- Tm2ZnSe4 in Pnma: ML-r²SCAN ionic dielectric constant 7
- LaAl(InO3)2 in R-3: ML-r²SCAN ionic dielectric constant 14
- CaGeAlS4 in P1: ML-r²SCAN ionic dielectric constant 6
- Mg2HfO4 in Pbam: ML-r²SCAN ionic dielectric constant 16
- ZnMnTeO6 in P312: ML-r2SCAN+U and HSE06 ionic dielectric constant 9
- SrZnAs2O7 in P21/c: ML-r2SCAN and HSE06 ionic dielectric constant 5
- Ba3Sb2Te2S4 in Pc: ML-r2SCAN and r2SCAN+rVV10 ionic dielectric constant 13
- Sn7PuO16 in P1: ML-r²SCAN ionic dielectric constant 9
- Ba2Np3H15Se4N3F17 in R-3: ML-r2SCAN+rVV10 and HSE06 ionic dielectric constant 6
- MgHgS2 in I-42d: ML-r2SCAN and r2SCAN+rVV10 ionic dielectric constant 6
- MnAlSi in P3212: ML-r²SCAN ionic dielectric constant 24
- CaHf4O9 in I-4: ML-r²SCAN ionic dielectric constant 29
- Mg2SiNi2B2O9 in P21/c: ML-PBEsol+U ionic dielectric constant 5
- LaScSi2O7 in C2/m: ML-r²SCAN ionic dielectric constant 8
- Sr2MgCrN4 in Pmmn: ML-r²SCAN ionic dielectric constant 10
- Hg3AsO4Br in P63mc: ML-r²SCAN ionic dielectric constant 9
- Ca2MgCrN4 in Pmmn: ML-r²SCAN ionic dielectric constant 10
- BaSnC2O6 in Cmcm: ML-r²SCAN ionic dielectric constant 11
- CaUO4 in Pbcm: ML-r²SCAN ionic dielectric constant 13
- VO in Immm: ML-r²SCAN ionic dielectric constant 4.3
- MnCuF4 in I41/amd: ML-r2SCAN+U and HSE06 ionic dielectric constant 7
- CaVSiO4(ONa) in P212121: ML-r2SCAN+U and HSE06 ionic dielectric constant 7
- Li3AlF6 in Pna21: ML-r²SCAN ionic dielectric constant 5
- Pb2Si2CrO9 in P-1: ML-r2SCAN+U and HSE06 ionic dielectric constant 14